A fitted model's guesses for materials that may not exist (not simulated directly)

Crystal  Space group  Case  Functional  Remark  Result
bilayer MoO3  -  -  ML-r2SCAN+rVV10  this method failed a lab check  separation energy per unit area 0.381 J m⁻²
PbZr0.5Ti0.5O3–KTaO3 heterointerface, (001) orientation, at the in-plane lattice constant of LaYO3  -  -  an ML model of a dielectric-dependent hybrid with spin–orbit coupling  this method failed a lab check  valence band lineup (PbZr0.5Ti0.5O3 measured from KTaO3) 0.62 eV
Ba-Cu-Ga compound Ba2CuGa  R3m, no. 160  -  ML-r²SCAN  -  G 5.1 GPa
LuTeF  P6_3/mmc, no. 194  -  ML-r²SCAN  without LO-TO splitting  ω_max(Γ) 335 1/cm
Ir(110)/RuP2(101) Schottky contact  -  -  ML-r2SCAN+rVV10 with HSE06 band edges  this method failed a lab check  Schottky barrier Φn 0.46 eV
BaSc2Se4 (barium scandium selenide)  Pnma, no. 62  (101) surface plane, from the bulk band edges  ML-HSE  -  IP 5.90 eV
IrPoSb  P2_1/c, no. 14  (010) surface plane  an ML model of the study of adsorption in HSE06+D4 (starting from r2SCAN's structures)  -  HSE06+D4 adsorption energy of hydrogen -0.61 eV
non-crystalline SiO2-P2O5-ZnO-Lu2O3 (molar ratio 69.4:14.1:12.9:3.5)  -  -  ML-r2SCAN+rVV10  a learned potential made the glass  density (d) 2.81 g/cc
Sc  I4/mmm, no. 139  dilute Bi dopant  ML-r²SCAN  -  enthalpy of solution from the pure element -1.81 eV
NaTaS2  P63/mmc  (10-10) surface  ML-r²SCAN  -  surface energy σ 1.10 J m⁻²
Mo2B on Ga2AsSb(110)  -  -  ML-r²SCAN  -  interface energy 1.50 J m⁻²
LaPdNbO6 (lanthanum palladium niobium oxide)  P-31c, no. 163  (0001) surface plane, from the bulk band edges  ML-HSE  -  IP 5.60 eV
Sr5CaS6 (strontium calcium sulfide)  C2/m, no. 12  -  ML-HSE  -  ε∞ 4.27
GeSe  R-3m, no. 166  Ge–Se exchange defect, charge: 0  ML-r2SCAN+rVV10  -  ΔE for site exchange of a nearby atom pair 1.82 eV
NiLuO4 (nickel lutetium oxide)  C2/c, no. 15  -  ML-r²SCAN  -  compression modulus 164 GPa
SbAsO4  P21/c  -  ML-r2SCAN and r2SCAN+rVV10  -  static k value 19.7
Hf5MoGe4 (hafnium molybdenum germanide)  P4/mmm, no. 123  -  ML-r²SCAN  -  G 57 GPa
YMnW2O8  P21/m  -  ML-r²SCAN  -  static k value 18.6
non-crystalline Si0.74Al0.17Ti0.09O1.75N0.11  -  -  an ML model of a learned potential  -  mass per unit volume 2.37 g/cc
Sn-Bi compound Sn8Bi  I4/mmm, no. 139  (105) surface plane  ML-RPBE  -  DFT-RPBE adsorption energy E_ads of Cl -0.41 eV
MgZr5Cu4Hg4H4  I-4m2  -  ML-r²SCAN  -  predicted energy gap 0.00 eV
NaPb2YS4 (sodium lead yttrium sulfide)  P2/m, no. 10  -  ML-r2SCAN+rVV10  -  electron effective mass m* 0.46 m_0
BaCuTeF  P4/nmm  Cu vacancy  ML-r2SCAN with HSE06 band edges  further charges may be stable  acceptor level (0/-) above Ev 0.06 eV
Sr4CuO5 (strontium copper oxide)  I-4, no. 82  Sr_Cu defect  ML-r2SCAN with HSE06 band edges  further charges may be stable  donor level (+/0) above Ev 1.71 eV